Machine-learning estimates for possibly hypothetical materials (not first-principles results).

When triclinic Mg4MnAl5Fe3O18 in P1 is calculated with ML-HSE06, the predicted band gap is 2.99 eV.

We ran ML-r²SCAN+rVV10 with HSE06 band edges on Fm-3m KBr(100) on Cmc21 Sr2Nb2O7(010) and found that its valence-band edge of the film above that of the substrate is 0.61 eV.

When HfSc2Ga3 in P4/mmm is calculated with ML-r²SCAN, the free-carrier plasma frequency is 3.86 eV.

We ran ML-r²SCAN on tetragonal Ti2Ni2IrPtAl2 in P-4m2 and found that its predicted band gap is 0.00 eV.

When amorphous SiLaYON (21.5 at.% Si, 11.3 at.% La, 3.6 at.% Y, 59.7 at.% O and 3.8 at.% N) is calculated with ML-r²SCAN (remark: a learned potential made the glass), the energy of formation is -3.16 eV/atom.

We ran ML-r²SCAN with hybrid band edges on 1L MoS2 with an amorphous Hf0.6Si0.4O1.22N0.52 overlayer (remark: a learned potential made the glass; this method failed a lab check) and found that its conduction-band edge of the insulator above that of the semiconductor is 1.98 eV.

We ran ML-r²SCAN+rVV10 with HSE06 band edges on Si3Ge(112) (P-4m2) [diamond structure (110)] on a MgF2(100) (P42/mnm) substrate and found that its valence-band edge of the film above that of the substrate is 6.81 eV.

We ran ML-HSE06 on cubic Li6GeO4Br2 (110) in F-43m (from the bulk band edges) and found that its ionization energy is 7.50 eV.

When amorphous lanthanum tantalum niobium oxide (Ta/(La+Ta+Nb) = 0.3, Nb/(La+Ta+Nb) = 0.21) is calculated with ML-r²SCAN+rVV10 (remark: a learned potential made the glass), the formation energy E_f is -3.41 eV/atom.

When BiMnRhO6 in P42nm is calculated with ML-HSE06, the predicted band gap is 0.34 eV.

When crystalline RuW deposited on amorphous ZrO2, interfacial oxygen 4.5 nm⁻² is calculated with ML-r²SCAN (remark: a learned potential made the glass; this method failed a lab check), the effective metal work function is 4.49 eV.

When NiB on SiGe(110) is calculated with ML-r²SCAN, the specific interfacial energy is 0.60 J m⁻².